Within ML-r2SCAN, K2CaZn6O2(AsO4)4 [C2] is found to have a mh* of 8 m0.
the lanthanum tantalum nitride La3TaN4 [Pmn21] was studied in ML-HSE06, where its estimated VBM–CBM gap equals 0.0 eV.
the ZrSiSe–1L-GeS interface was studied in ML-r2SCAN+rVV10 with HSE06 band edges (remark: this method failed a lab check), where its electron Schottky barrier equals 1.7 eV.
Within ML-r2SCAN+rVV10, Nb(110) on Mo2B(101) (CuAl2 structure) (remark: this method failed a lab check) is found to have a W_sep of 4.9 J/m².
Within an ML model of the study of a defect (r2SCAN, against HSE06's band edges), a substitutional fluorine impurity at the tellurium site in TeSO4 [Cc] (remark: further charges may be stable) is found to have a defect formation energy at mid-gap under the most favorable growth conditions of 1.7 eV.
amorphous Fe84Zr10Mo6 was studied in ML-r2SCAN (remark: a learned potential made the glass; the modulus is about 15% above a fully relaxed glass's), where its Young's modulus of elasticity equals 133 GPa.
Within ML-r2SCAN, amorphous silicon titanium oxynitride (Si0.66Ti0.34ON0.667) (remark: a learned potential made the glass) is found to have an energy of formation per atom of -2.1 eV atom⁻¹.
Within ML-r2SCAN, a (30-31) slab of BaNi5 intermetallic [P6/mmm] is found to have an electron work function of 3.1 eV.
Ta2W2Ru intermetallic [I4/mmm] was studied in ML-r2SCAN, where its elastic shear modulus equals 114 GPa.
A (31-3) slab of Ta4WOs3 intermetallic [C2/m] was studied in ML-r2SCAN, where its surface energy equals 2.9 J/m².
Within ML-r2SCAN with HSE06's shift, amorphous Si0.44La0.28B0.28O1.72 (remark: a learned potential made the glass; this method failed a lab check) is found to have an estimated optical band gap Eg from the Tauc plot of 6.6 eV.
the scandium indium telluride Sc3InTe6 [R3m] was studied in ML-r2SCAN and r2SCAN+rVV10, where its total (electronic + ionic) dielectric constant equals 18.
In solute in Ag at 700 K was studied in ML-r2SCAN, where its grain boundary segregation free energy equals -0.1 eV.
Within ML-r2SCAN, amorphous silicon titanium magnesium oxynitride (Si0.46Ti0.42Mg0.12O1.742N0.092) (remark: a learned potential made the glass) is found to have an energy of formation per atom of -2.8 eV atom⁻¹.
a TiB2 contact on AlAs (001) was studied in ML-r2SCAN, where its interfacial energy γ equals 2.4 J/m².
Within ML-r2SCAN with HSE06 band edges, Co2Si on diamond(001) (remark: this method failed a lab check) is found to have an electron Schottky barrier of 4.4 eV.
Within ML-r2SCAN+rVV10, Hf2MnSe3S [P3121] is found to have a ΔEf of -1.4 eV atom⁻¹.
the In0.4375Al0.5625As0.875P0.125/GaAs heterojunction, (001) orientation, at the in-plane lattice constant of InP was studied in ML-HSE06+SOC (remark: this method failed a lab check), where its Ec(GaAs) - Ec(In0.4375Al0.5625As0.875P0.125) equals -0.4 eV.
BTON [P4mm] was studied in ML-r2SCAN, where its optical dielectric constant calculated with r2SCAN equals 5.5.
Within ML-r2SCAN+rVV10 with HSE06 band edges, the Bi2OS2 (001) [P4/nmm]/NaCl (100) [Fm-3m] heterojunction is found to have an Ev(Bi2OS2) - Ev(NaCl) of 2.3 eV.
AgLaCl4 [C2/c] was studied in ML-r2SCAN+U, where its estimated VBM–CBM gap equals 3.8 eV.
The (112) surface of Mg2SeS [P-4m2] was studied in ML-r2SCAN, where its VBM depth below vacuum equals 6.5 eV.
Within ML-r2SCAN, AcZr2Ta2SN2 [Pnnm] is found to have a ΔEf of -1.3 eV atom⁻¹.
Within ML-r2SCAN+rVV10 with HSE06 band edges, the As (0001)–1L-GaS interface (remark: this method failed a lab check) is found to have an electron Schottky barrier of 0.8 eV.
the PdBi2–1L-SnO interface was studied in ML-r2SCAN+rVV10, where its unrelaxed work of adhesion equals 0.3 J/m².
Within ML-r2SCAN+D3, amorphous Se0.78Ga0.12Ge0.08Sb0.02 (remark: a learned potential made the glass) is found to have an energy of formation per atom of -0.2 eV atom⁻¹.
A sulfur-on-aluminum antisite in strontium aluminum sulfide SrAl4S7 [Pmn21] was studied in ML-r2SCAN with HSE06 band edges (remark: further charges may be stable), where its (0/−) level relative to the valence band maximum equals 1.5 eV.
Within ML-r2SCAN with HSE06's shift, amorphous La0.52Bi0.26Ba0.2Si0.02O1.41 (remark: a learned potential made the glass; this method failed a lab check) is found to have an estimated optical band gap Eg from the Tauc plot of 3.4 eV.
Imm2 Cu2SnTe3(010) on R-3c Ga2O3(01-12) was studied in ML-r2SCAN+rVV10 with HSE06 band edges (remark: this method failed a lab check), where its electron Schottky barrier equals 1.1 eV.
Within ML-r2SCAN+rVV10, a neutral S vacancy in TbInZrS5 [P21/c] (S-rich) is found to have a ΔEf of 2.1 eV.
Within ML-r2SCAN with HSE06 band edges, ErGa3 on GaN(000-1) (remark: this method failed a lab check; 4f levels left out) is found to have an electron Schottky barrier of 0.9 eV.
Within ML-r2SCAN+rVV10, a (100) slab of Mg3Sb4S9 [C2/m] is found to have a surface energy of 0.3 J/m².